At the ML-HSE06+SOC level, the Al0.1875Ga0.8125Sb/InAs0.9375Sb0.0625 interface on In0.25Al0.75Sb(001) (remark: this method failed a lab check) shows an electron barrier from the first layer into the second of -0.9 eV.

At the ML-r2SCAN+rVV10 level, a (121) slab of K4NaVWO4F8 (space group Pmm2) shows a surface energy of 0.4 J/m².

At the ML-DD-RSH-CAM level, a nitrogen interstitial (N_i) in Sr3MoN4 (space group Pmn21) (remark: further charges may be stable) shows a transition level above valence band (+1/0) of 1.3 eV.

According to ML-DFT-r2SCAN, the (100) surface of Au2PtSi (space group Pnma) has a work function of 5.0 eV.

According to ML-DFT-r2SCAN, SnTaV3O12 (space group R3c) has a hole mass of 5 m_e.

At the ML-r2SCAN+U and HSE06 level, Li2TiMn4Cu3O12 (space group P21) shows a static dielectric constant of 16.

At the ML-DFT-HSE06 level, RbRhCr2O8 (space group R-3) shows a predicted band gap of 2.4 eV.

According to ML-DFT-r2SCAN, Rb3Li3P2 (space group R-3m) has a bulk modulus of 18 GPa.

At the ML-HSE06+SOC level, In0.1875Al0.8125Sb/InAs on GaSb(110) (remark: this method failed a lab check) shows an electron barrier from the first layer into the second of -1.4 eV.

At the ML-r2SCAN with hybrid band edges level, a-Ga0.8Nb0.2O1.7/4H-SiC (remark: a learned potential made the glass; this method failed a lab check) shows an electron barrier of -0.3 eV.

At the ML-r2SCAN+rVV10 level, a film of cubic BeS(110) on TiSi2-type RuAl2(001), fit 2 (remark: this method failed a lab check) shows a work of separation of 0.9 J/m².

According to ML-DFT-r2SCAN, LiLa2SbS5 (space group Pnma) (remark: without LO-TO splitting) has a highest zone-center phonon frequency of 401 cm⁻¹.

According to ML-DFT-r2SCAN, a dilute Pt solute in Cr (space group Im-3m) has a heat of solution from its element of -0.2 eV.

According to ML-r2SCAN on a learned potential's paths, gold diffusing interstitially in GdAuSn (space group P63mc) (path: the easiest) has a migration barrier of 0.7 eV.

At the ML-DFT-HSE06 level, ZrNb2O6 (space group P42/mnm) shows a predicted band gap of 1.0 eV.

At the ML-r2SCAN+rVV10 level, monolayer α-In2Se3 (tetrahedral In down) on NiTe2 shows a unrelaxed work of separation of 0.3 J/m².